Source of all values: a machine-learned model estimating the named method's output, not calculations or measurements. Some random noise has been added.

Checked the ML-estimated HSE pairing energy for neutral pair from neutral constituents (positive if bound) for the C(Ge)–Ti(Ge) center in Ge and got 1.3 eV.
ML-estimated r²SCAN puts the interface segregation energy (referenced to the dopant inside the semiconductor, negative if the best interface site attracts it) for Zn at an interstitial site at the interface of silicon(100) with an overlayer of a-La₀.₈Si₀.₂O₁.₆ (remark: an idealized interface; a learned potential made the glass) at -0.4 eV.
If you need the incremental interstitial binding energy for α-Ge containing an interstitial Zr atom attached to the SnV cluster (remark: all defects neutral), ML-estimated HSE gives about 2.5 eV.
Note that the ML-estimated HSE E<sub>bind</sub> for neutral pair from neutral constituents (> 0 is attractive) for a pair made of the Cu interstitial and the Ti interstitial (Cu<sub>i</sub>–Ti<sub>i</sub>) in elemental silicon-I is about 0.6 eV.
Our ML-estimated r²SCAN estimate of the segregation energy per atom (most stable interface position minus a position inside the semiconductor) for a substitutional Bi atom where Cr₃Ga meets silicon(111) (remark: an idealized interface) is -0.4 eV.
The ML-estimated HSE binding energy (positive if they attract) (between neutral defects) for Cd on Si's site next to Na on Ge's site in zinc-blende SiGe (F-43m, an ordered alloy) is 1.60 eV.
The ML-estimated r²SCAN functional places the work of separation (relaxed, with the impurity staying on whichever surface gives the lower energy) for magnesium fluoride (110) covered first with O at 5.1 atoms per nm² and then with lead(111) (remark: not checked against measurements) at 0.4 J/m^2.
Density functional theory with ML-estimated HSE puts the binding energy (positive if they attract) (between neutral defects) for the P_N-V_N associate in h-BN (P6_3/mmc) at 2.0 eV.
Going by ML-estimated HSE, the binding energy of the complex (positive if bound) for neutral defects for a defect pair of a Pd interstitial and a Sc interstitial in anatase titanium dioxide should be 0.43 eV.
Going by ML-estimated r2SCAN+rVV10, the relaxed separation work (lower of the values for leaving the impurity on the film or on the substrate) for CuAu(101) deposited over H at 1/2 monolayer coverage on sodium fluoride (001) (remark: this method failed a lab check: a work of adhesion's change between two substrates) should be about 0.5 J/m^2.
The work of separation obtained with ML-estimated r²SCAN for the interface between niobium(110) and lithium fluoride (110) containing Ti impurities at 9.0e14 cm⁻² (remark: not checked against measurements) is 1.3 J/m^2.
When a W substitutional paired with a P substitutional in Ge is treated with ML-estimated HSE, the E_bind (neutral defects, energy released on pairing) is 1.62 eV.
The E_bind for neutral pair from neutral constituents (energy cost of separating the pair) obtained with ML-estimated HSE for the Fe-Ru pair (Fe_i–Ru_Si) in Si is 1.57 eV.
At the ML-estimated r2SCAN+rVV10 level, the relaxed work of separation (cost per unit area of detaching the film, with the impurity on the more favourable face) for vanadium(110) bonded to yttrium oxyfluoride (0001) with S at a coverage of 0.88 ML in between (remark: this method failed a lab check: a work of adhesion's change between two substrates) is 0.3 J/m^2.
If ML-estimated HSE is used for interstitial Fe bound to the vacancy-dopant cluster Ga2V in Si (remark: all defects neutral), the resulting stepwise interstitial binding energy is 2.3 eV.
Checked the ML-estimated HSE Eb (neutral defects, energy released on pairing) for Ru_Sn–Cu_Sn in rutile SnO₂ and got 1.1 eV.
Note that the ML-estimated HSE association energy for neutral defects (isolated defects minus complex) for an In<sub>Si</sub>-N<sub>Si</sub> pair in zinc-blende Si<sub>0.5</sub>Ge<sub>0.5</sub> (modeled as an ordered alloy) is 1.2 eV.
ML-estimated r²SCAN puts the best-site segregation energy for a substitutional Al atom at the interface of silicon(100) with an overlayer of a-La₀.₈Si₀.₂O₁.₆ (remark: an idealized interface; a learned potential made the glass) at -1.5 eV.
